# ML estimates for real and hypothetical materials (not simulated directly)

Calculations on Ca3Pr6Ga5As3Ir6 (I4mm) with ML-DFT-r2SCAN yield an elastic tensor component C33 of 134 GPa.